Estimates, from a fitted model

Columns: ML-estimated band gap E_g [eV]; ML-estimated thermal conductivity λ [W/mK]
HfZn2O4: 4.22 5.7
SrTe0.9O0.1: 3.34 2.66
CsSn2GaS6 [R-3m]: 2.69 0.98
Cd0.8Hg0.2Br2: 3.74 0.67
YAgSnSe4: 1.15 0.76
Cs3Pr2DyTe6 [C2/m]: 2.08 0.87
Tl2Cd3Se4: 1.70 0.65
Mg0.1Fe0.9Re2O8: 2.15 2.80
SnSb1.7Bi0.3Te4: 0.31 0.64
GaSb0.92As0.08: 0.66 13.5
RbPr2Na3Te5: 1.75 0.78
Hg0.96Bi0.04O: 2.26 1.65
KMg2AlS4: 4.47 2.40
RbYCdSe3: 2.53 1.09
NaBa0.45Ge2.55P3: 1.71 2.17
Rb3Y2B3O7.2Se1.8: 3.94 1.89
SiGeGa2S6: 2.83 1.63
Sr0.98Ca0.02Nb2V2O11: 2.05 2.15
Ba2ZnP2: 1.28 1.28
Ag3GdGe2O7: 2.74 1.17
FeMoO14: 2.37 2.19
Mg0.2Cd0.8In2O4: 3.08 7.7
Sr3La2Bi2O9: 3.08 1.23
Mn1.95Ti0.05Mo3O8 [P63mc]: 1.51 5.3